Task: estimate the ML-r2SCAN with HSE06's shift result for melt-quenched amorphous Si0.74B0.26O1.654N0.144 (remark: a learned potential made the glass; this method failed a lab check).
Answer: estimated Tauc optical gap 6.70 eV

Q: What does ML-r2SCAN with HSE06's shift give for melt-quenched amorphous B0.52Ba0.48O0.388N0.582 (remark: a learned potential made the glass; this method failed a lab check)?
A: The estimated Tauc optical gap is 3.57 eV.

Task: estimate the ML-r2SCAN with HSE06's shift result for melt-quenched amorphous 40.8Y2O3-32.4MgO-26.8ZrO2 (mol%) (remark: a learned potential made the glass; this method failed a lab check).
Answer: estimated Tauc optical gap 5.30 eV

Q: What does ML-r2SCAN with HSE06's shift give for melt-quenched amorphous 59HfO2·41ZrO2 (remark: a learned potential made the glass; this method failed a lab check)?
A: The estimated Tauc optical gap is 5.21 eV.

Q: What does ML-r2SCAN with HSE06's shift give for melt-quenched amorphous 58SnO2-24SiO2-18WO3 (mol%) (remark: a learned potential made the glass; this method failed a lab check)?
A: The estimated Tauc optical gap is 3.67 eV.

Q: What does ML-r2SCAN with HSE06's shift give for melt-quenched amorphous 59.5TeO2-19Al2O3-21.4HfO2 (mol%) (remark: a learned potential made the glass; this method failed a lab check)?
A: The estimated Tauc optical gap is 3.92 eV.

Q: What does ML-r2SCAN with HSE06's shift give for amorphous Si41Al33Hf26 oxide (remark: a learned potential made the glass; this method failed a lab check)?
A: The estimated Tauc optical gap is 6.10 eV.

Task: estimate the ML-r2SCAN with HSE06's shift result for melt-quenched amorphous 42.9Bi2O3-35.7PbO-21.4TiO2 (mol%) (remark: a learned potential made the glass; this method failed a lab check).
Answer: estimated Tauc optical gap 3.08 eV

Task: estimate the ML-r2SCAN with HSE06's shift result for melt-quenched amorphous 91Al2O3-9Ta2O5 (mol%) (remark: a learned potential made the glass; this method failed a lab check).
Answer: estimated Tauc optical gap 5.33 eV

Task: estimate the ML-r2SCAN with HSE06's shift result for melt-quenched amorphous Ba0.38Hf0.29Sr0.21Si0.12O1.043N0.245 (remark: a learned potential made the glass; this method failed a lab check).
Answer: estimated Tauc optical gap 3.68 eV

Task: estimate the ML-r2SCAN with HSE06's shift result for melt-quenched amorphous 79.5SiO2-16.9Y2O3-3.6B2O3 (mol%) (remark: a learned potential made the glass; this method failed a lab check).
Answer: estimated Tauc optical gap 6.59 eV

Task: estimate the ML-r2SCAN with HSE06's shift result for melt-quenched amorphous Ge46Te36S18 (remark: a learned potential made the glass; this method failed a lab check).
Answer: estimated Tauc optical gap 0.49 eV

Task: estimate the ML-r2SCAN with HSE06's shift result for melt-quenched amorphous 73.8Al2O3-20.4Nb2O5-5.8WO3 (mol%) (remark: a learned potential made the glass; this method failed a lab check).
Answer: estimated Tauc optical gap 4.36 eV

Q: What does ML-r2SCAN with HSE06's shift give for amorphous Si73Ni22Al5 oxynitride with 17% N (remark: a learned potential made the glass; this method failed a lab check)?
A: The estimated Tauc optical gap is 4.74 eV.

Task: estimate the ML-r2SCAN with HSE06's shift result for melt-quenched amorphous Si11Ge8Se81 (remark: a learned potential made the glass; this method failed a lab check).
Answer: estimated Tauc optical gap 1.70 eV

Q: What does ML-r2SCAN with HSE06's shift give for melt-quenched amorphous 76.1HfO2-13.6La2O3-10.2SiO2 (mol%) (remark: a learned potential made the glass; this method failed a lab check)?
A: The estimated Tauc optical gap is 5.60 eV.

Task: estimate the ML-r2SCAN with HSE06's shift result for melt-quenched amorphous 83.7ZrO2-8.7Lu2O3-4.7La2O3-2.9Y2O3 (mol%) (remark: a learned potential made the glass; this method failed a lab check).
Answer: estimated Tauc optical gap 5.17 eV

Task: estimate the ML-r2SCAN with HSE06's shift result for amorphous Si73P15Ti12 oxide (remark: a learned potential made the glass; this method failed a lab check).
Answer: estimated Tauc optical gap 4.84 eV

Task: estimate the ML-r2SCAN with HSE06's shift result for melt-quenched amorphous 81.7SiO2-13Nb2O5-5.3La2O3 (mol%) (remark: a learned potential made the glass; this method failed a lab check).
Answer: estimated Tauc optical gap 4.81 eV

Q: What does ML-r2SCAN with HSE06's shift give for melt-quenched amorphous 57SrO-34HfO2-9TiO2 (mol%) (remark: a learned potential made the glass; this method failed a lab check)?
A: The estimated Tauc optical gap is 4.79 eV.

Task: estimate the ML-r2SCAN with HSE06's shift result for melt-quenched amorphous Zr0.41Y0.31Hf0.28O0.847N0.665 (remark: a learned potential made the glass; this method failed a lab check).
Answer: estimated Tauc optical gap 3.22 eV

Task: estimate the ML-r2SCAN with HSE06's shift result for melt-quenched amorphous 23.6Al2O3-37.8ZrO2-27HfO2-11.5La2O3 (mol%) (remark: a learned potential made the glass; this method failed a lab check).
Answer: estimated Tauc optical gap 5.48 eV

Q: What does ML-r2SCAN with HSE06's shift give for amorphous Te52Bi48 oxide (remark: a learned potential made the glass; this method failed a lab check)?
A: The estimated Tauc optical gap is 3.49 eV.

Task: estimate the ML-r2SCAN with HSE06's shift result for melt-quenched amorphous 61.2ZnO-29.5ZrO2-9.3In2O3 (mol%) (remark: a learned potential made the glass; this method failed a lab check).
Answer: estimated Tauc optical gap 3.26 eV